Estimated by a model fitted to DFT

wurtzite AlN, nearest-neighbour configuration of Hf at a site normally held by Al and Te at a site normally held by N by ML-HSE06 → pair binding energy for a Fermi level at the valence band's top -0.98 eV
quartz (SiO2) (P3221), complex of Ag at a Si site and Zn replacing a Si atom by estimated HSE06 → stabilization energy of the pair in Ag_Si(0) + Zn_Si(0) → Ag_Si–Zn_Si(0) 1.94 eV
bixbyite In2O3, nearest-neighbour pair of B substituting for In and Zr occupying one In site by estimated HSE06 → binding energy (positive if they attract) (B_In(0) + Zr_In(+1) → B_In–Zr_In(+1)) 0.19 eV
bixbyite Y2O3, vanadium interstitial defect neighboring Te incorporated on the O sublattice by ML-HSE06 → pair binding energy for Te_O^{×} + vanadium_i^{•••} ⇌ (Te_O-vanadium_i)^{•••} (energy cost of separating the pair) 0.62 eV
theta-Al2O3, nearest-neighbor pair of a Li_i interstitial and a chromium atom at an interstitial site by surrogate HSE06 → binding energy for Cr_i(+3) + Li_i(+1) → Cr_i–Li_i(+4) -1.2 eV
wurtzite ZnO, complex of the Al-on-Zn substitution and the Se-on-O substitution at nearest-neighbour separation by estimated HSE06 → binding energy (positive if they attract) (Al_Zn(+1) + Se_O(0) → Al_Zn–Se_O(+1)) -0.19 eV
germanium, complex of arsenic at a germanium site and zinc substituting for germanium by ML-estimated HSE06 → Fermi-level-dependent binding energy at the valence band's top 0.87 eV
α-SnO, nearest-neighbour pair of one Na atom in an interstitial position and H at an interstitial site by estimated HSE06 → binding energy (positive if they attract) (H_i(+1) + Na_i(+1) → H_i–Na_i(+2)) -0.05 eV